Estimated by a model fitted to DFT

| compound | theory | remark | work of separation [J/m²] |
|---|---|---|---|
| As (0001) (R-3m) deposited on CdS (11-20) (P63mc) | estimated r2SCAN+rVV10 | this method failed a lab check: work of separation | 0.35 |
| CaTi2O4 (001) (Cmcm) deposited on InSb (100) (F-43m) | estimated r2SCAN+rVV10 | this method failed a lab check: work of separation | 1.3 |
| TaN (100) (Fm-3m) deposited on LiZn (111) (Fd-3m) | estimated r2SCAN+rVV10 | - | 1.47 |
| MoO2 (010) (P21/c) deposited on Mo5Si3 (101) (I4/mcm) | estimated r2SCAN+rVV10 | - | 2.49 |
| Ir3Si4 (100) (Pnma) deposited on NbGa3 (001) (I4/mmm) | estimated r2SCAN+rVV10 | - | 3.02 |
| Au (111) (Fm-3m) deposited on Zr5Te4 (110) (I4/m) | estimated r2SCAN+rVV10 | - | 1.5 |
| TiRu (110) (Pm-3m) deposited on NiB (111) (Cmcm) | estimated r2SCAN+rVV10 | - | 4.49 |
| Pm-3m NbRh3(100) on Pm-3m ErMg(111) | estimated r2SCAN+rVV10 | - | 3.99 |
| MoP (10-10) (P-6m2) deposited on Cu3Sn (001) (Pmmn) | estimated r2SCAN+rVV10 | - | 1.65 |
| GeS (001) (Pnma) deposited on RuSb2 (110) (Pnnm) | estimated r2SCAN+rVV10 | - | 0.46 |
| PdHg (111) (P4/mmm) deposited on RbSmS2 (10-11) (R-3m) | estimated r2SCAN+rVV10 | this method failed a lab check: work of separation | 0.84 |
| Fd-3m C(110) on R-3 ZnTiO3(10-14) | estimated r2SCAN+rVV10 | - | 1.42 |
| Rh(111) on W2C(101) (ζ-Fe2N structure) | estimated r2SCAN+rVV10 | this method has passed no lab check, and failed one on pairs that react | 4.86 |
| P21/c Ba2TiO4(001) on P-3m1 Mg3Nb6O11(10-10) | estimated r2SCAN+rVV10 | - | 1.68 |
| Sb2TeSe2 (0001) (R3m) deposited on NdAlO3 (0001) (R-3c) | estimated r2SCAN+rVV10 | - | 0.33 |
| Pd4S (110) (P-421c) deposited on WN (10-12) (P-6m2) | estimated r2SCAN+rVV10 | - | 4.18 |
| NdHg (100) (Pm-3m) deposited on BaSe (100) (Fm-3m) | estimated r2SCAN+rVV10 | this method failed a lab check: work of separation | 0.85 |
| Zr2InN (0001) (P63/mmc) deposited on SnO2 (110) (P42/mnm) | estimated r2SCAN+rVV10 | this method failed a lab check: work of separation | 4.99 |
| Cu3Au (100) (Pm-3m) deposited on Th3Sb4 (110) (I-43d) | estimated r2SCAN+rVV10 | this method failed a lab check: work of separation | 2.35 |
| HgCdO2 (100) (C2/m) deposited on SiC (110) (F-43m) | estimated r2SCAN+rVV10 | - | 2.4 |
| HfH2 (112) (I4/mmm) deposited on BiTaO4 (110) (Pnna) | estimated r2SCAN+rVV10 | this method failed a lab check: work of separation | 2.47 |
| Rh2P (111) (Fm-3m) deposited on RbLuO2 (10-14) (R-3m) | estimated r2SCAN+rVV10 | this method failed a lab check: work of separation | 0.88 |
| Ni (001) on top of RhSi (110) | estimated r2SCAN+rVV10 | this method has passed no lab check, and failed one on pairs that react | 3.97 |
| Pm-3m TiIr3(110) on Fm-3m Cu(110) | estimated r2SCAN+rVV10 | - | 4.03 |